Within ML-DFT (r2SCAN), GaPtAl (P-62m) is found to have a formation energy with spin-orbit coupling of -0.8 eV/atom.
Within ML-r2SCAN+U, Li3Cr(PO4)2 (C2/m, No. 12) is found to have a largest spin moment within a sphere of 2.4 μB.
Within ML-r2SCAN+rVV10 shifted to the HSE06 gap, Ba2CaBi2 (P-3m1, No. 164) is found to have a birefringence at 589 nm of 0.23.
Within ML-DFT (r2SCAN), Sc4CrAl2 (R-3m) is found to have a resistivity times mean free path along worst axis of 38 ×10⁻¹⁶ Ω m².